Properties predicted by machine learning:

[ML-DFT (r2SCAN)] Sm₂WC₂ (P4₂/mnm): ωp = 2.2 eV
[ML-DFT (r2SCAN)] Zr₉Ga₂C₆ (P3̄1m): ωp = 2.9 eV